{"compound": "tetragonal CaMgAu2Ga", "space_group": "I-4m2, no. 119", "method": "ML-r2SCAN", "ħω_p [eV]": 5.95}
{"compound": "orthorhombic BaAg2ZnIn", "space_group": "Imm2, no. 44", "method": "ML-r2SCAN", "ħω_p [eV]": 4.69}
{"compound": "monoclinic Ag2BeSiTe3Se", "space_group": "Cm, no. 8", "method": "ML-r2SCAN+rVV10", "hole effective mass mh* [mₑ]": 0.44}
{"compound": "orthorhombic MgCo2Ge", "space_group": "Cmcm, no. 63", "method": "ML-r2SCAN", "unscreened plasma frequency ωp from the r²SCAN functional [eV]": 3.16}
{"compound": "orthorhombic Ba2ZnSb2(110)/hexagonal Ru(10-11) interface, coincidence cell 3", "method": "ML-r2SCAN+rVV10", "remark": "this method failed a lab check", "work of separation per unit area [J/m^2]": 1.92}
{"compound": "tetragonal Sr8SnTi7O24", "space_group": "I4mm, no. 107", "system": "strontium vacancy migration, ion charge: 2, path: the easiest", "method": "ML-r2SCAN on a learned potential's paths", "diffusion barrier [eV]": 3.92}
{"compound": "rhombohedral Ba2TaTe4", "space_group": "R3m, no. 160", "method": "ML-r2SCAN", "bulk modulus B0 [GPa]": 26.8}
{"compound": "monoclinic calcium orthoarsenate", "space_group": "P2_1/c, no. 14", "system": "chlorine-on-oxygen substitution (Cl_O), at the defect's most favorable μ limit", "method": "ML-r2SCAN with HSE06 band edges", "remark": "further charges may be stable", "defect formation energy at mid-gap [eV]": 1.68}